Estimated by a model fitted to DFT

CuZn(110)/Ti-terminated pentatitanium trisilicide (101̄1) (Mn5Si3 type) interface
functional: estimated r2SCAN+rVV10
remark: this method has passed no lab check, and failed one on pairs that react
interfacial work of separation: 3.08 J/m2

I41/amd WB(001) on P-3m1 CaMg2As2(0001)
functional: estimated r2SCAN+rVV10
remark: this method failed a lab check: work of separation
interfacial work of separation: 1.26 J/m2

gold(111)/lanthanum aluminate (101̄4) (rhombohedral perovskite type) interface
functional: estimated r2SCAN+rVV10
remark: this method failed a lab check: a work of adhesion's change between two substrates
interfacial work of separation: 0.78 J/m2

cubic lead titanate (100)/cesium chloride (110)
functional: estimated r2SCAN+rVV10
interfacial work of separation: 0.61 J/m2